| formula | symmetry | case | theory | remark | result |
|---|---|---|---|---|---|
| KPo4Te3 | P-3m1 | (0001) surface | ML-r2SCAN+rVV10 | - | vacuum work function 3.78 eV |
| ScS(100) on Bi2Ti4O11(100) | - | - | ML-r2SCAN+rVV10 | this method failed a lab check | interfacial work of separation 1.22 J m-2 |
| LaMg2MnGaP4 | Pnma | - | ML-HSE06 | - | estimated band gap Eg 0.98 eV |
| Zr2N2S(0001) on HfRu(110) | - | - | ML-r2SCAN+rVV10 | this method failed a lab check | interfacial work of separation 2.94 J m-2 |
| P63/mmc Ti(0001) on Cmcm Sr2Ta2O7(010) | - | - | ML-r2SCAN+rVV10 with HSE06 band edges | this method failed a lab check | electron barrier height -0.05 eV |
| Sn2TaN3 | Cmc2_1 | N interstitial | ML-r2SCAN with HSE06 band edges | further charges may be stable | acceptor ionization energy (0/−1) 0.63 eV |
| SrSc2Se4 | Cccm | - | ML-GW (G0W0 from r2SCAN) | - | estimated band gap Eg 2.36 eV |
| KSb | P2_1/c | O substituting for Sb | ML-r2SCAN+rVV10 with HSE06 band edges | further charges may be stable | (+1/0) charge transition level above the VBM 0.37 eV |
| K2Fe2Si2O7(O2) | P21/c | Si and K on each other's sites, charge: 0 | ML-r2SCAN | - | swap energy ΔE_swap for two nearby atoms 5.55 eV |
| KAu3GeS4 | C2/c | Au and K on each other's sites, charge: 0 | ML-r2SCAN+rVV10 | - | swap energy ΔE_swap for two nearby atoms 1.81 eV |
| PtSb(10-10)/InSb(100) | - | - | ML-r2SCAN+rVV10 with HSE06 band edges | this method failed a lab check | electron barrier height 0.00 eV |
| amorphous tin zinc indium oxide (Sn0.58Zn0.24In0.18O1.67) | - | - | ML-r2SCAN+rVV10 | a learned potential made the glass | formation energy per atom -1.72 eV per atom |
| C12H8KF6N6P | P-1 | - | ML-r2SCAN+rVV10 | - | CBM effective mass 6.3 m_0 |
| OsInGaAl | Pmn21 | - | ML-r2SCAN+rVV10 | - | E_f -0.23 eV per atom |
| Cd(0001) on LiTaO3(11−20) (lithium niobate structure) | - | - | ML-r2SCAN+rVV10 | this method failed a lab check | interfacial work of separation 0.46 J m-2 |
| W2Se3S | P-6m2 | temperature: 300 | ML-r2SCAN+rVV10 | - | direction-averaged phonon thermal conductivity of the isotopically pure crystal at 300 K from the Boltzmann transport equation with r2SCAN 66 W/(m·K) |
| As(0001)/monolayer ZrS2 | - | - | ML-r2SCAN+rVV10 with HSE06 band edges | this method failed a lab check | electron barrier height 0.26 eV |
| Pb(111)/Ta2O5(110) (B-type pentoxide structure) | - | - | ML-r2SCAN+rVV10 | this method failed a lab check | interfacial work of separation 0.56 J m-2 |
| SrNaOF4 | Pbcm | - | ML-HSE06 | - | estimated band gap Eg 2.77 eV |
| a-Si-Y-Al-Ti-O-N (cation ratio Si:Y:Al:Ti = 64:16:15:5, N/(N+O) = 0.36) | - | - | ML-HSE06 | a learned potential made the glass | estimated bandgap with tail states 3.68 eV |
| Ba32Sr21Ca3Pt4 | R-3 | - | ML-r2SCAN | - | bulk modulus K 10.8 GPa |
| (11-23) triberyllium dinitride surface | R3m | - | ML-r2SCAN+rVV10 | - | ionization potential 4.76 eV |
| amorphous Ta55Bi29Ge16 oxide | - | - | ML-r2SCAN+rVV10 | a learned potential made the glass | formation energy per atom -2.45 eV per atom |
| BaCaF4 | R-3m | - | ML-PBEsol+U | - | electronic part of the relative permittivity (εel) 2.31 |